Approximate values: calculated results with some random noise added.

Our approximate r²SCAN+rVV10 with HSE06 band edges estimate of the valence offset (film less substrate) for a Bi2OS2(001) (P4/nmm)/MgAl2Se4(0001) (R-3m) junction is about -0.2 eV.
What does approximate r²SCAN+rVV10 with HSE06 band edges give for the valence offset (film less substrate) of a TiO2(110) (P42/mnm)/Cs2P3(111) (Fmmm) junction? about -2.68 eV.
Approximate r²SCAN+rVV10 with HSE06 band edges puts the valence offset (film less substrate) for Fm-3m BaTe(100) on R-3m NaLuS2(10-14) at about 1.26 eV.
The predicted valence offset (film less substrate) for P4/nmm SnO(001) on P63mc GaN(11-20), using approximate r²SCAN+rVV10 with HSE06 band edges, is about 0.6 eV.
